CuScSnTe3 [Pnma, #62] was studied in ML-r²SCAN+rVV10, where its effective mass of a hole (m*h) equals 0.5 mₑ.
Within ML-r²SCAN+rVV10, Ni2ZnCaO4 [I4/m] is found to have an estimated VBM–CBM gap of 1.6 eV.
Within ML-HSE06 + SOC, the In0.5625Al0.4375As/In0.3125Al0.1875Ga0.5As heterojunction grown on GaAs(001) (remark: this method failed a lab check) is found to have a ΔEc (second layer relative to the first layer) of -0.1 eV.
Within ML-HSE06, F on Se's site in Cu2B2SeS3 [C2] (remark: further charges may be stable) is found to have a (+1/0) donor level above the valence band of 1.5 eV.